Predictions of a model fitted to DFT for real and hypothetical materials (not first-principles results).

Ga on Si's site in Zn2Si2As3P (C2) was studied in ML-HSE06 (remark: further charges may be stable), where its (0/-) acceptor level above the valence band equals 0.02 eV. Ge3Te13 (P1) was studied in ML-r²SCAN, quasi-harmonic to first order, where its average linear CTE at 300 K (r2SCAN) equals 17.0 ppm/K. Within ML-r²SCAN, Mn3Ra2BaO9 (R-3) is found to have a clamped-ion permittivity ε_∞ computed with the r2SCAN functional of 5.44. monoclinic MoTe2 (001)/rhombohedral Ni3Se2 (10-11) was studied in ML-r²SCAN+rVV10 (remark: this method failed a lab check), where its work of separation equals 0.46 J/m². PdCsPSe4 (I4/mcm) was studied in ML-r²SCAN+rVV10, where its electron effective mass equals 0.62 m₀. Within ML-r²SCAN, Sr5Zn3Si5Ni (P-62m) is found to have a ħω_p of 2.81 eV. Within ML-r²SCAN+rVV10, monolayer BiOBr on AuIn2(111) is found to have an unrelaxed W_sep of 0.28 J/m². Within ML-r²SCAN, the Cu–Co exchange defect in Co3Cu9Ba2 (C222) (charge: 0) is found to have an antisite pair formation energy (nearby sites) of -0.15 eV. Within ML-r²SCAN+rVV10, Al-terminated 211 MAX-structured Ti2AlN (0001) covered by Al (111) (remark: this method failed a lab check) is found to have a work of separation of 2.15 J/m². Within ML-r²SCAN, V2GeC MAX phase is found to have a heat of formation of -0.54 eV per atom. Within ML-r²SCAN with HSE06's shift, a-Hf0.85Nb0.15O2.075 (remark: a learned potential made the glass; this method failed a lab check) is found to have an estimated optical gap E_opt from Tauc extrapolation of 4.43 eV. Within ML-r²SCAN with HSE06 band edges, an AuSn contact to CdZnTe2 (110) (remark: this method failed a lab check) is found to have a Schottky barrier height for electrons of 0.70 eV.